Learned estimates of DFT results for materials that may not exist (not simulated directly):

ML-vdW-DF-cx gives Y3BeCrS7 in P63 a formation enthalpy of -1.70 eV/atom.
ML-r²SCAN predicts that SiO2/HfO2 (amorphous, oxide dipole layer with Ba/Sc = 75/25) (remark: a learned potential made the glass; this method failed a lab check; the HfO2 is largely crystalline) has a ΔVth of -1.135 V.
ML-r²SCAN gives Sr4DyScTa2O12 in P21/c a me* of 0.84 mₑ.
ML-HSE06+SOC gives Si0.3125Ge0.6875/Si0.5Ge0.5 on Ge(110) (remark: this method failed a lab check) a ΔEv (Si0.3125Ge0.6875 relative to Si0.5Ge0.5) of 0.12 eV.
ML-r²SCAN gives Ba2ThNbO6 (barium thorium niobium oxide) in C2/m a hole eff. mass of 2.18 mₑ.
ML-r2SCAN+rVV10 predicts that intermetallic Ni4Pd in R-3m has a formation enthalpy of 0.05 eV/atom.
ML-r²SCAN predicts that intermetallic TmAgSn in P63mc has a ρ(300 K) of 27.2 μΩ-cm.
ML-r²SCAN gives Al2Dy3GaOs3Re9 in R3m (remark: 4f levels left out) an estimated bandgap of 0.00 eV.
ML-r2SCAN+rVV10 gives intermetallic LaNi2Fe2 in C2/m a formation enthalpy of -0.08 eV/atom.
an ML model of the study of adsorption in HSE06 (starting from r2SCAN+rVV10's structures) predicts that the Al5Sb3Se3(001) surface in Pmm2 has a hybrid-DFT (HSE06) adsorption energy for *S of -0.54 eV.
ML-HSE predicts that C15H8N2OS in P21 has an estimated bandgap of 2.65 eV.
ML-r²SCAN predicts that a (10-14) slab of Ta7Zn21Co8N29 (tantalum zinc cobalt nitride) in R-3m has a specific surface energy of 1.32 J m⁻².
ML-r2SCAN with HSE06 band edges gives Cu vacancy in Cu2FeSnSe2S2 in Fmm2 (in the growth that favours it most) (remark: further charges may be stable) a defect formation energy E^f for a mid-gap Fermi level of 0.30 eV.
ML-r²SCAN gives a (10-12) slab of Nb2PtC (niobium platinum carbide) in P63/mmc a specific surface energy of 2.24 J m⁻².
ML-RPBE gives the Fe(111) surface in Fm-3m an E_ads(H) from RPBE of -0.60 eV.
ML-r²SCAN gives the Ag2GeHgS2Te2(001) surface in C2 a specific surface energy of 0.26 J m⁻².
ML-r2SCAN+rVV10 with HSE06 band edges gives Cmce Ta3I7(110) on Fm-3m NaF(100) a ΔEv (Ta3I7 relative to NaF) of 3.28 eV.
ML-r2SCAN+rVV10 with HSE06 band edges predicts that a LaSn3(100) contact on FeAs2(001), fit 3 (remark: this method failed a lab check) has a ΦBn of 0.80 eV.
ML-r²SCAN gives GdB6 on O-terminated diamond(001) an interfacial energy of -4.03 J m⁻².
ML-r²SCAN predicts that intermetallic Mo3PtW8 in P31m has a shear modulus G of 135 GPa.
ML-r2SCAN+rVV10 gives AgMg(110) bonded to shcherbinaite-structured V2O5(001) (remark: this method failed a lab check) a work of separation (WoS) of 2.15 J m⁻².
an ML model of a dielectric-dependent hybrid+SOC gives the KTaO3–PbSn0.5Hf0.5O3 heterointerface grown on KTa0.5Sb0.5O3(001) (remark: this method failed a lab check) a ΔEc (PbHf0.5Sn0.5O3 relative to KTaO3) of 0.22 eV.
ML-r²SCAN predicts that InRh3O6 (indium rhodium oxide) in Cmmm has a formation enthalpy of -1.09 eV/atom.
ML-r2SCAN+rVV10 with HSE06 band edges predicts that P21/c LaVO4(001) on I-42d SiO2(001) has a ΔEv (LaVO4 relative to SiO2) of 0.71 eV.